# Estimates from a network trained on simulations (not first-principles results)

[ML-r²SCAN+rVV10] amorphous In57La21Y13Hf9 oxynitride with 50% N (remark: a learned potential made the glass): formation energy = -1.8 eV/atom
[ML-r²SCAN+rVV10] non-crystalline 54Y₂O₃–46Al₂O₃ (mol%) (remark: a learned potential made the glass): density = 4.3 g/cm³
[ML-DFT (r2SCAN)] NiS₂ (space group Pa3̄, no. 205), (110) surface, from the bulk band edges: ionization potential = 5.8 eV
[ML-r²SCAN+rVV10] MoZnBa₂O₆ (space group P2₁/c, no. 14): bulk modulus = 141 GPa
[ML-DFT (r2SCAN)] TiCeBa₂O₆ (space group Fm3̄m, no. 225), (111) surface, from the bulk band edges: ionization potential = 4.3 eV
[ML-DFT (r2SCAN)] Pd₃NiAl₆Nb₂Er₃ (space group P6₃/mmc, no. 194), (101̄0) surface: work function = 3.7 eV
[ML-r²SCAN with hybrid band edges] GaN covered by a-Nd₀.₅Hf₀.₅O₁.₂₇N₀.₃₂ (remark: a learned potential made the glass; this method failed a lab check; 4f levels left out): electron barrier = 1.4 eV
[ML-revTPSS] ZrNiS₂ (space group Pnma, no. 62): energy of formation = -1.3 eV per atom
[ML-DFT (r2SCAN)] ZrGa on a ZnSe(001) substrate: interface energy = -0.3 J/m²
[ML-r²SCAN+U] Zn2V3O8 (space group P63mc): energy of formation = -2.2 eV per atom
[ML-DFT (r2SCAN)] Rb₂NpO₆ (space group Immm, no. 71): hole mass = 15 m_e
[ML-r²SCAN+rVV10 with HSE06 band edges] MgCuLiSiS₄ (space group P2₁, no. 4), Si on the Mg site (remark: further charges may be stable): transition level above valence band (+1/0) = 1.4 eV
[ML-hybrid DFT (HSE06)] SrAlSiO4F (space group C2/c), O on F's site (remark: further charges may be stable): transition level above valence band (0/-1) = 1.7 eV
[ML-hybrid DFT (HSE06)] RhV₁₀Sc₃NaO₃₃ (space group Cc, no. 9): predicted band gap = 1.7 eV
[ML-DFT (r2SCAN)] Ni₂TaB₄ (space group Immm, no. 71), (013) surface: surface energy = 2.3 J/m²
[ML-DFT (r2SCAN)] Mg2P7I (space group P213), (210) surface: ionization potential = 5.4 eV
[ML-r²SCAN+rVV10] Al(111) on La2SiO5(100) (X1 oxyorthosilicate structure) (remark: this method failed a lab check): work of separation = 1.0 J/m²
[ML-DFT (r2SCAN)] HfLaAuO₅ (space group P2₁/m, no. 11): predicted band gap = 2.0 eV
[ML-r²SCAN+rVV10] non-crystalline 79Sc₂O₃–21B₂O₃ (mol%) (remark: a learned potential made the glass): formation energy = -3.5 eV/atom
[ML-r²SCAN+rVV10] PtRu₂P (space group P2₁, no. 4), (101) surface: surface energy = 2.4 J/m²
[ML-hybrid DFT (HSE06)] Al2Hf2O7 (space group C2/c), Al on Hf's site (remark: further charges may be stable): transition level above valence band (+1/0) = 0.7 eV
[ML-DFT (r2SCAN)] SnZn₂₁Zr₇P₂O₄₁ (space group P6₃/mmc, no. 194), (101̄0) surface: surface energy = 1.1 J/m²
[ML-r²SCAN with hybrid band edges] AlGaAs₂ covered by a-Sc₀.₈Sn₀.₂O₁.₆ (remark: a learned potential made the glass; this method failed a lab check): electron barrier = 0.6 eV
[ML-r²SCAN+rVV10 with HSE06 band edges] monoclinic BiO₂(100)/hexagonal BeSe(112̄0) interface: valence offset (film less substrate) = -0.7 eV
[ML-DFT (r2SCAN)] RbCO2N5 (space group Cc): hole mass = 23 m_e
[ML-hybrid DFT (HSE06)] BInP₂O₈ (space group C2/m, no. 12), neutral O vacancy, at the O-rich extreme: defect formation energy = 4.2 eV
[ML-DFT (r2SCAN)] Pd₂₇Sn₂Co₂Tl₃Mn₆ (space group P4/mmm, no. 123): bulk modulus = 154 GPa
[ML-r²SCAN+rVV10] Pb(001)/NaTaO₃(010) (orthorhombic perovskite type) (remark: this method failed a lab check): work of separation = 0.3 J/m²
[ML-hybrid DFT (HSE06)] C₄H₆B₁₂Rb₂Br₁₂N₂ (space group C2/m, no. 12): predicted band gap = 4.0 eV
[ML-DFT-PBEsol] IrSn₂P (space group R3̄m, no. 166): bulk modulus = 106 GPa
[ML-DFT (r2SCAN)] IrAl₃Sc₄O₁₂ (space group P3, no. 143): mean electron mass = 7 electron masses
[ML-r²SCAN+U] CrMgP₂O₇ (space group P1̄, no. 2) (remark: without LO-TO splitting): top optical phonon = 1204 cm⁻¹